At the ML-DFT-HSE06 level, Sr2WO4S in P-1 shows an electronic dielectric constant of 3.79.

At the ML-DFT-HSE06 level, BaAg2SnSe4 in I222 shows an electronic dielectric constant of 6.62.

According to ML-DFT-r2SCAN, Er2MgBi12Rh6S31 in R3 has an ion-clamped dielectric constant (r²SCAN) of 12.5.

At the ML-r2SCAN and r2SCAN+rVV10 level, LaAgOS in R-3m shows an electronic dielectric constant of 5.97.

According to ML-DFT-HSE06, K2S2 in Immm has an electronic dielectric constant of 2.76.

At the ML-DFT-r2SCAN level, Si14Ag9Ge15As28 in I-43m shows an electronic dielectric constant of 18.9.

According to ML-r2SCAN and r2SCAN+rVV10, BaY2Se4 in Pnma has an electronic dielectric constant of 6.13.

According to ML-r2SCANh, Ga2HfO5 in C2/c has an electronic dielectric constant of 3.88.

According to ML-DFT-HSE06, Sc2Zr2O7 in Fd-3m has an electronic dielectric constant of 4.50.

At the ML-r2SCAN and r2SCAN+rVV10 level, C4H4AgF4Br2NbO in Cmce shows an electronic dielectric constant of 3.03.

According to ML-DFT-HSE06, FeAmTeO6 in P-31c has an electronic dielectric constant of 4.29.

At the ML-DFT-r2SCAN level, Zn3Cd4O4S3 in I-4m2 shows an ion-clamped dielectric constant (r²SCAN) of 5.79.

At the ML-DFT-HSE06 level, Zn7Cd2Te5Se4 in Cm shows an electronic dielectric constant of 6.85.

At the ML-DFT-r2SCAN level, walstromite (BaCa2Si3O9) shows an electronic dielectric constant of 2.85.

According to ML-DFT-HSE06, ScMn4Al3Ga4O16 in C2 has an electronic dielectric constant of 3.49.

At the ML-DFT-HSE06 level, Rb6V2Pb3O11 in P212121 shows an electronic dielectric constant of 3.18.

According to ML-DFT-r2SCAN, ordered BiGa2Se0.125S3.875 in P1 has an ion-clamped dielectric constant (r²SCAN) of 6.69.

At the ML-DFT-HSE06 level, Na6O(SeO4)2 in Im-3m shows an electronic dielectric constant of 2.34.

At the ML-r2SCAN and r2SCAN+rVV10 level, AuSbS3 in Pnma shows an electronic dielectric constant of 11.0.

According to ML-DFT-HSE06, BaCaNbAlO6 in Pm has an electronic dielectric constant of 4.14.

According to ML-r2SCAN and HSE06, Na9La3Zn2Cd6O17 in P-31m has an electronic dielectric constant of 3.67.

According to ML-DFT-r2SCAN, Ba2ZnBiAs in P21/m has an electronic dielectric constant of 10.6.

According to ML-DFT-r2SCAN, Lu9Cu3Bi2O18 in P2/m has an electronic dielectric constant of 4.73.

According to ML-DFT-r2SCAN, RaMg3Pa2Cd9S18 in I-42m has an electronic dielectric constant of 5.54.

According to ML-DFT-HSE06, Cs2NiO4 in Pbcm has an electronic dielectric constant of 3.15.

At the ML-DFT-r2SCAN level, AlFeAgHO4 in I-42m shows an ion-clamped dielectric constant (r²SCAN) of 5.00.

At the ML-r2SCAN and HSE06 level, Ca2MgBi3O3F11 in Pc shows an electronic dielectric constant of 2.87.

At the ML-DFT-r2SCAN level, TaGa3TeWSe7 in Pm shows an electronic dielectric constant of 9.2.

At the ML-DFT-r2SCAN level, LiNdTe2 in R-3m shows an ion-clamped dielectric constant (r²SCAN) of 7.71.

At the ML-DFT-r2SCAN level, CaAl4Si2O11 in Cc shows an electronic dielectric constant of 2.85.

At the ML-r2SCAN and r2SCAN+rVV10 level, Cs2NaLi3Be3Cl12 in R-3m shows an electronic dielectric constant of 2.55.

At the ML-DFT-HSE06 level, ordered Zn0.625Cd0.375Te0.125Se0.375S0.5 in R3m shows an electronic dielectric constant of 5.85.